# A fitted model's guesses for materials that may not exist

When O vacancy in LuSc3O6 (C2) is calculated with ML-DD-RSH-CAM (remark: further charges may be stable), the (0/-) level relative to the valence band maximum is 6.31 eV. When Sn on As's site in As2S3 (P-1) is calculated with ML-DD-RSH-CAM (remark: further charges may be stable), the (0/-) level relative to the valence band maximum is 1.11 eV. We ran ML-HSE on lanthanum substituting for barium in barium indate (Ima2, No. 46) (remark: further charges may be stable) and found that its (0/-) level relative to the valence band maximum is 2.54 eV. When a hydrogen interstitial defect in RbPt2S3 (R-3m, No. 166) is calculated with ML-HSE (remark: further charges may be stable), the (0/-) level relative to the valence band maximum is 1.71 eV. When an oxygen-on-lithium antisite in RbLiZn3O4 (Cm, No. 8) is calculated with ML-r2SCAN with HSE06 band edges (remark: further charges may be stable), the (0/-) level relative to the valence band maximum is 1.73 eV. When scandium substituting for sulfur in Ca2P2S6 (P21/c, No. 14) is calculated with ML-r2SCAN with HSE06 band edges (remark: further charges may be stable), the (0/-) level relative to the valence band maximum is 2.71 eV. When potassium substituting for cesium in Cs2UB2O7 (C2/c, No. 15) is calculated with ML-r2SCAN with HSE06 band edges (remark: further charges may be stable), the (0/-) level relative to the valence band maximum is 3.97 eV. We ran ML-r2SCAN+rVV10 with HSE06 band edges on S vacancy in LiCd2GaS4 (Pmn21) (remark: further charges may be stable) and found that its (0/-) level relative to the valence band maximum is 2.94 eV.